# Machine-learning estimates for materials that may not exist (not simulated directly)

Hf<sub>3</sub>InC<sub>2</sub> MAX phase(0001) surface; ML-r²SCAN; work function 4.53 eV
Cu3 Ga2(105) surface [I4/mmm]; ML-r²SCAN; work function 4.66 eV
C1 Ga1 La3(210) surface [Pm-3m]; ML-r²SCAN+rVV10; work function 2.57 eV
Fe5 O6 Sn3 Te4 W15(102) surface [I4mm]; ML-r²SCAN+rVV10; work function 4.48 eV
Al2 Fe5(21-37) surface [R-3m]; ML-r²SCAN+rVV10; work function 4.22 eV
Hf6 In1 N4(01-18) surface [R-3m]; ML-GGA-PBEsol; work function 3.31 eV
As2 Ca2 Ge1 La3 Sb1(100) surface [Cmcm]; ML-r²SCAN; work function 3.34 eV
GdZnGa3 [Pm-3m], (111) surface; ML-r²SCAN+rVV10; work function 4.10 eV